ML estimates for real and hypothetical materials:

orthorhombic Ba₃Sb₂O (130) surface (Pbam, no. 55), from the bulk band edges by ML-r2SCAN+U -> IP 3.15 eV
monoclinic TaON (001) surface (P2₁/c, no. 14), from the bulk band edges by ML-DFT-r2SCAN -> IP 7.35 eV
YVO4 (I41/a), (211) surface, from the bulk band edges by ML-DFT-HSE06 -> IP 8.33 eV
Ca2Mg2OF6 (Fd-3m), (100) surface, from the bulk band edges by ML-DFT-HSE06 -> IP 7.00 eV